None of the values below was calculated or measured; each is a machine-learned estimate of what the named method would yield. Some random noise has been added.

The surrogate HSE06 result for the binding energy (drop in energy from two distant neutral defects to one neutral pair) of a pair of adjacent defects in crystalline InGaZnO4, with Ga and Zn ordered in rows comprising the V_In defect and one Ta atom in place of a host In atom is about 4.0 eV.
When Cu at an interstitial site at the interface that Si3Ge(001) forms with amorphous Al0.5Ca0.5O0.91N0.23 (remark: an idealized interface; a learned potential made the glass) is treated with surrogate r2SCAN, the interfacial segregation energy (energy at the preferred interface site, taking the semiconductor interior as zero) is -0.41 eV.
The surrogate HSE06 value of the binding energy (neutral pair relative to its separate neutral parts, positive if bound) for the nearest-neighbour configuration of interstitial Pt and the Sr-on-Si substitution in SiGe is about 2.42 eV.
System: the Ni(001)/zinc blende-type SiC(110) interface with F impurities at 1.2e15 cm⁻² (remark: not checked against measurements); functional: surrogate r2SCAN; relaxed work of separation: 0.1 J/m2.
The surrogate HSE06 functional places the neutral-state binding energy for the nearest-neighbour configuration of one Sc atom in an interstitial position and the Ta interstitial in SiGe, ordered as zinc blende (the real alloy is random) at 1.3 eV.
For a system consisting of the Hf2Cu/Si(001) interface with a substitutional C atom (remark: an idealized interface), the surrogate r2SCAN solute segregation energy (energy with the dopant at its preferred interface site less that with it in the semiconductor) is about -0.60 eV.
Our surrogate HSE06 estimate of the binding energy (neutral pair relative to its separate neutral parts, positive if bound) for a pair of adjacent defects in β-Ga2O3 comprising the Mg-on-Ga substitution and one B atom in an interstitial position is about 4.4 eV.
What does surrogate HSE06 give for the neutral-interstitial binding energy of the defect in germanium made by adding Ti at an interstitial site to the vacancy-dopant cluster SV? about 3.3 eV.
